Learned estimates of DFT results (not calculations).

Q: What does ML-r²SCAN give for CaCoNiP2 [I-4m2]?
A: The shear modulus is 82 GPa.

Q: What does ML-HSEsol give for SrCN2 [I4/mcm, No. 140]?
A: The formation energy is -0.9 eV per atom.

Task: estimate the ML-r²SCAN result for Cu6WGeS8 [P63mc, No. 186] (T = 300 K).
Answer: isotopically pure lattice thermal conductivity 6 W/(m K)

Q: What does ML-r²SCAN+rVV10 give for amorphous Sr55B28Ge10Mg7 oxide (remark: a learned potential made the glass)?
A: The density is 4.0 g/cm³.

Q: What does ML-r²SCAN give for crystalline MoVN2 on amorphous Al2O3 with 7 O/nm² between them (remark: a learned potential made the glass)?
A: The unrelaxed work of separation is 2.8 J/m².

Q: What does ML-r²SCAN+rVV10 give for single-layer BiOI supported on Hf(10-10)?
A: The unrelaxed work of separation is 1.1 J/m².

Task: estimate the ML-r²SCAN+rVV10 with HSE06 band edges result for an Ir(001)/TeO2(100) (paratellurite structure) stack.
Answer: electron barrier 2.4 eV

Q: What does ML-r²SCAN give for amorphous La36Sb33Mg31 oxynitride with 8% N (remark: a learned potential made the glass)?
A: The estimated gap with tail states is 2.9 eV.

Q: What does ML-r²SCAN+rVV10 give for monoclinic SrSiO3(11-1) with an α-BiNbO4(010) overlayer (remark: this method failed a lab check)?
A: The work of separation is 0.7 J/m².

Task: estimate the ML-HSE06 result for the (100) surface of MnPdO4 [I41md] (from the bulk band edges).
Answer: ionization energy 8.1 eV

Task: estimate the ML-HSE06 result for Li3InV2O8 (lithium indium vanadium oxide) [P42/m, No. 84].
Answer: estimated band gap 4.7 eV

Task: estimate the ML-r²SCAN result for a neutral Si vacancy in HfSi3 [I4/mmm] (Si-rich).
Answer: formation energy 0.4 eV